Surrogate-model predictions

We ran ML-estimated r2SCAN+rVV10 on a film of tetragonal Sn(110) on rhombohedral Ca2Pt3O8(0001) (remark: this method failed a lab check: work of separation) and found that its ideal work of separation is 1.14 J/m².
We ran ML-estimated r2SCAN+rVV10 on a film of CsCl-type VTc(110) on B2 NdZn(100) and found that its ideal work of separation is 3.39 J/m².
We ran ML-estimated r2SCAN+rVV10 on a film of tetragonal FeNi(100) on hexagonal Y5Ge3(10-10) and found that its ideal work of separation is 3.42 J/m².
We ran ML-estimated r2SCAN+rVV10 on a film of tetragonal Ba4Sb2O(101) on orthorhombic SrN6(011) and found that its ideal work of separation is 0.44 J/m².
We ran ML-estimated r2SCAN+rVV10 on a film of rhombohedral CuRhO2(01-12) on cubic Li2S(110) and found that its ideal work of separation is 0.99 J/m².
We ran ML-estimated r2SCAN+rVV10 on a film of stannite-type Ag2ZnSnS4(001) on cubic AgCl(100) and found that its ideal work of separation is 0.7 J/m².
We ran ML-estimated r2SCAN+rVV10 on a film of rhombohedral CsICl2(12-32) on cubic VFeSb(110) and found that its ideal work of separation is 1.61 J/m².
When a film of tetragonal TaMoN(001) on tetragonal KAlF4(001) is calculated with ML-estimated r2SCAN+rVV10 (remark: this method failed a lab check: work of separation), the ideal work of separation is 0.21 J/m².